Surrogate-model predictions

{"formula": "film of PdCu3(100) on molybdenum mononitride (10-10)", "xc": "ML-r2SCAN+rVV10", "separation work [J/m^2]": 3.13}
{"formula": "film of copper diselenide (010) on lanthanum phosphide (100)", "xc": "ML-r2SCAN+rVV10", "remark": "this method failed a lab check: work of separation", "separation work [J/m^2]": 0.81}
{"formula": "Pm-3m ScPt3(100) on R-3 BiI3(0001)", "xc": "ML-r2SCAN+rVV10", "remark": "this method failed a lab check: work of separation", "separation work [J/m^2]": 0.9}
{"formula": "film of zirconium dihydride (112) on zinc hexafluorostannate (01-12)", "xc": "ML-r2SCAN+rVV10", "remark": "this method failed a lab check: work of separation", "separation work [J/m^2]": 2.46}
{"formula": "I4/mcm W2B(001) on Pnnm CrB4(101)", "xc": "ML-r2SCAN+rVV10", "separation work [J/m^2]": 5.7}
{"formula": "film of chromium monoboride (021) on titanium trisulfide (001)", "xc": "ML-r2SCAN+rVV10", "remark": "this method failed a lab check: work of separation", "separation work [J/m^2]": 3.55}
{"formula": "platinum(111)/orthorhombic perovskite-structured calcium stannate (001) interface", "xc": "ML-r2SCAN+rVV10", "remark": "this method failed a lab check: a work of adhesion's change between two substrates", "ideal work of separation (W_sep) [J/m^2]": 1.64}
{"formula": "film of titanium(0001) on praseodymium(0001)", "xc": "ML-r2SCAN+rVV10", "separation work [J/m^2]": 2.76}